| crystal | symmetry | method | electrical resistivity at 300 K [μΩ cm] |
|---|---|---|---|
| monoclinic intermetallic Ba3Mn | C2/m, No. 12 | ML-r2SCAN | 113 |
| orthorhombic intermetallic Rh2Cu | Pnma, No. 62 | ML-r2SCAN | 21.1 |
| orthorhombic intermetallic Ni3Be2Cu4 | Imm2, No. 44 | ML-r2SCAN | 5.5 |
| rhombohedral ClSTi6 | R-3m, No. 166 | ML-r2SCAN | 98 |
| Hf6TaGe6N3 | P-3m1 | ML-r2SCAN | 35.1 |
| Cr5B2As | I4/mcm | ML-PBEsol | 93 |
| BaAuSn3 | I4mm | ML-PBEsol+SOC | 21.2 |
| orthorhombic titanium gallium nickel germanide Ti3Ga5Ni3Ge2 | Pmn2_1, No. 31 | ML-r2SCAN | 53 |
| tetragonal intermetallic TiWBa2 | P4mm, No. 99 | ML-r2SCAN | 49 |
| Zr2Nb6SiSn6B6 | C2 | ML-PBEsol | 27.6 |
| hexagonal intermetallic LaAgSn | P6_3mc, No. 186 | ML-r2SCAN | 53 |
| orthorhombic SSe2Zr2 | Immm, No. 71 | ML-PBEsol+SOC | 43.6 |
| orthorhombic intermetallic PrNiGa2 | Cmmm, No. 65 | ML-r2SCAN | 35.8 |
| monoclinic titanium sulfide Ti39S40 | Cm, No. 8 | ML-PBEsol+SOC | 126 |
| tetragonal B2CNNi2Y2 | P4mm, No. 99 | ML-r2SCAN | 25.3 |
| orthorhombic P3Sc4Se | Cmmm, No. 65 | ML-r2SCAN | 15.0 |